Estimated by a model fitted to DFT

At the surrogate r²SCAN+rVV10 level, AlTi4N3(0001) grown on monoclinic BiVO4(11-1) (remark: this method failed a lab check: work of separation) shows a W_sep of 3.65 J/m2. At the surrogate r²SCAN+rVV10 level, FePt(101) grown on TbAsO4(100) (remark: this method failed a lab check: work of separation) shows a W_sep of 1.02 J/m2. According to surrogate r²SCAN+rVV10, LiGa(100) grown on Ac(110) has a W_sep of 1.53 J/m2. According to surrogate r²SCAN+rVV10, Pm-3m HoTl(100) on P-3m1 MgCl2(0001) (remark: this method failed a lab check: work of separation) has a W_sep of 0.44 J/m2. According to surrogate r²SCAN+rVV10, P4/mmm NbRu(101) on P-43m Cu3TaS4(110) (remark: this method failed a lab check: work of separation) has a W_sep of 2.42 J/m2. According to surrogate r²SCAN+rVV10, Cmcm HfGe2(001) on P-6m2 WC(11-20) has a W_sep of 3.34 J/m2. According to surrogate r²SCAN+rVV10, AgMg(110) on TiAl-ended Ti3AlC(111) (antiperovskite structure) (remark: this method has passed no lab check, and failed one on pairs that react) has a W_sep of 2.67 J/m2. According to surrogate r²SCAN+rVV10, LaH2(110) grown on Li2Te(110) (remark: this method failed a lab check: work of separation) has a W_sep of 0.77 J/m2. According to surrogate r²SCAN+rVV10, Fm-3m NaCl(110) on P42/nmc HfO2(001) has a W_sep of 0.44 J/m2. At the surrogate r²SCAN+rVV10 level, NaH(100) grown on HgCdO2(11-1) shows a W_sep of 0.85 J/m2. At the surrogate r²SCAN+rVV10 level, Pbca PdSe2(001) on Cmme Pb2OClF(010) shows a W_sep of 0.32 J/m2. At the surrogate r²SCAN+rVV10 level, V(110) grown on Yb(110) shows a W_sep of 2.04 J/m2. At the surrogate r²SCAN+rVV10 level, TeO2(100) grown on RbHoO2(10-14) shows a W_sep of 0.96 J/m2. At the surrogate r²SCAN+rVV10 level, GaF3(10-14) grown on Cu3TaTe4(110) shows a W_sep of 0.67 J/m2. According to surrogate r²SCAN+rVV10, Ba2BiSbO6(10-14) grown on PbF2(110) has a W_sep of 0.66 J/m2. According to surrogate r²SCAN+rVV10, Fd-3m YRh2(111) on Pm-3m Sc3InN(111) has a W_sep of 3.17 J/m2.